monoclinic Ta$_{6}$Ru$_{2}$Al in C2/m | ML-r2SCAN | solar absorptance α$_{s}$ (opaque): 38.6 %
CaTlBi6 in Fmm2 | ML-r2SCAN+rVV10 | solar absorptance α$_{s}$ (opaque): 26.8 %
Nb2NiGe2 in Immm | ML-r2SCAN | solar absorptance α$_{s}$ (opaque): 45.5 %
orthorhombic La$_{2}$Cu$_{4}$In$_{3}$Cd in Pmm2 | ML-r2SCAN | solar absorptance α$_{s}$ (opaque): 38.7 %
orthorhombic La$_{2}$Au$_{3}$Sc in Fmmm | ML-r2SCAN | solar absorptance α$_{s}$ (opaque): 37.6 %
tetragonal ScRhTe$_{2}$ in P4/mmm | ML-r2SCAN | solar absorptance α$_{s}$ (opaque): 51.6 %
tetragonal Sc$_{2}$ZrZnAs in P4/mmm | ML-r2SCAN | solar absorptance α$_{s}$ (opaque): 48.6 %
Mn2Al8Rh7 in Cm | ML-r2SCAN | solar absorptance α$_{s}$ (opaque): 45.3 %
Zn3FeCo10Ni10 in Imm2 | ML-r2SCAN | solar absorptance α$_{s}$ (opaque): 30.5 %
monoclinic YTa$_{2}$O$_{6}$ in C2/m | ML-r2SCAN | solar absorptance α$_{s}$ (opaque): 73.7 %
hexagonal Au$_{5}$Zn$_{4}$ in P6$_{3}$/mcm | ML-r2SCAN | solar absorptance α$_{s}$ (opaque): 21.2 %
hexagonal Mg$_{4}$SiAsPd$_{2}$ in P-6m2 | ML-r2SCAN | solar absorptance α$_{s}$ (opaque): 47.6 %
monoclinic Mo$_{4}$MnFe in P2/c | ML-r2SCAN | solar absorptance α$_{s}$ (opaque): 34.4 %
TbCu4Pd8 in I4/mmm, No. 139 | ML-r2SCAN | solar absorptance α$_{s}$ (opaque): 37.7 %
trigonal LaPt$_{2}$Sn$_{3}$ in P-3m1 | ML-r2SCAN | solar absorptance α$_{s}$ (opaque): 43.6 %
monoclinic Mg$_{8}$Au$_{2}$Ga in C2/m | ML-r2SCAN | solar absorptance α$_{s}$ (opaque): 22.0 %